- amorphous Fe62P18Zr15Co5: ML-DFT-r2SCAN (remark: a learned potential made the glass; the modulus is about 15% above a fully relaxed glass's) modulus of elasticity 137 GPa